## BaIn$_3$Sc (space group I$\bar{4}$m2)
ML-r²SCAN results
11 component of the elastic stiffness tensor in Voigt notation: 73 GPa

## Ba8Ge2Si (space group C2/m)
ML-r²SCAN results
11 component of the elastic stiffness tensor in Voigt notation: 29 GPa

## Co$_2$Ga$_2$In$_3$ (space group C2/m)
ML-r²SCAN results
11 component of the elastic stiffness tensor in Voigt notation: 143 GPa

## As$_5$ScY$_4$ (space group C2/m)
ML-r²SCAN+rVV10 results
11 component of the elastic stiffness tensor in Voigt notation: 161 GPa

## InRh$_2$Si (space group Pnma)
ML-r²SCAN results
11 component of the elastic stiffness tensor in Voigt notation: 239 GPa

## CrTaW$_2$ (space group F$\bar{4}$3m)
ML-r²SCAN results
11 component of the elastic stiffness tensor in Voigt notation: 463 GPa

## Br$_2$CdH$_{12}$N$_6$Se$_6$Ti$_8$ (space group P$\bar{1}$)
ML-r²SCAN+rVV10 results
11 component of the elastic stiffness tensor in Voigt notation: 76 GPa

## CaCl$_6$CuF$_2$Pb (space group Cmcm)
ML-r²SCAN results
11 component of the elastic stiffness tensor in Voigt notation: 68 GPa

## La2RuHf4 (space group P-3m1)
ML-r²SCAN results
11 component of the elastic stiffness tensor in Voigt notation: 122 GPa

## B$_{12}$SrY (space group P4/mmm)
ML-r²SCAN results
11 component of the elastic stiffness tensor in Voigt notation: 458 GPa

## Mn$_2$NaO$_{10}$P$_3$ (space group P2$_1$/m)
ML-r²SCAN+U results
11 component of the elastic stiffness tensor in Voigt notation: 132 GPa

## CuYZn (space group Cmcm)
ML-r²SCAN results
11 component of the elastic stiffness tensor in Voigt notation: 120 GPa

## Se$_4$Th$_3$ (space group I$\bar{4}$3d)
ML-r²SCAN+rVV10 results
11 component of the elastic stiffness tensor in Voigt notation: 165 GPa

## InMn$_3$Ni$_{12}$Pd$_8$Rh$_4$Zr$_4$ (space group R$\bar{3}$m)
ML-r²SCAN results
11 component of the elastic stiffness tensor in Voigt notation: 300 GPa

## Pd7SnSi2 (space group I4/mmm)
ML-r²SCAN results
11 component of the elastic stiffness tensor in Voigt notation: 232 GPa

## B$_4$Mn$_2$TaZr (space group P321)
ML-r²SCAN results
11 component of the elastic stiffness tensor in Voigt notation: 448 GPa

## CuPbPd (space group P$\bar{6}$2m)
ML-r²SCAN results
11 component of the elastic stiffness tensor in Voigt notation: 139 GPa

## Cr$_4$In$_4$P (space group I4/mmm)
ML-r²SCAN results
11 component of the elastic stiffness tensor in Voigt notation: 113 GPa

## TaZnCo6Ni8 (space group P2/m)
ML-r²SCAN results
11 component of the elastic stiffness tensor in Voigt notation: 367 GPa

## C$_2$H$_3$NaS$_3$ (space group P2$_1$/c)
ML-r²SCAN+rVV10 results
11 component of the elastic stiffness tensor in Voigt notation: 21 GPa

## CsF$_6$MgTi (space group Imma)
ML-r²SCAN+U results
11 component of the elastic stiffness tensor in Voigt notation: 109 GPa

## CoPt$_9$Zn$_2$ (space group P4/mmm)
ML-r²SCAN results
11 component of the elastic stiffness tensor in Voigt notation: 322 GPa

## F$_6$PdV (space group C2/m)
ML-r²SCAN+rVV10 results
11 component of the elastic stiffness tensor in Voigt notation: 65 GPa

## ZrRuO2 (space group Pnma)
ML-r²SCAN results
11 component of the elastic stiffness tensor in Voigt notation: 351 GPa

## Cl$_{20}$K$_3$Mn$_4$Pb$_4$Tl (space group C2/c)
ML-r²SCAN+U+rVV10 results
11 component of the elastic stiffness tensor in Voigt notation: 40 GPa

## CaGa$_5$Pt$_4$Sr (space group P$\bar{6}$m2)
ML-r²SCAN results
11 component of the elastic stiffness tensor in Voigt notation: 152 GPa

## Nb$_2$ScSi$_6$ (space group C222)
ML-r²SCAN results
11 component of the elastic stiffness tensor in Voigt notation: 346 GPa

## Ho$_2$SrTe$_4$ (space group Pnma)
ML-r²SCAN results
11 component of the elastic stiffness tensor in Voigt notation: 68 GPa

## In3Cu (space group Imm2)
ML-r²SCAN results
11 component of the elastic stiffness tensor in Voigt notation: 83 GPa

## CuSi$_4$Y$_2$ (space group Cmcm)
ML-r²SCAN results
11 component of the elastic stiffness tensor in Voigt notation: 180 GPa

## As$_2$GdK$_3$O$_8$ (space group P2$_1$/m)
ML-r²SCAN results
11 component of the elastic stiffness tensor in Voigt notation: 86 GPa

## AuInTi$_2$ (space group P4/mmm)
ML-r²SCAN results
11 component of the elastic stiffness tensor in Voigt notation: 185 GPa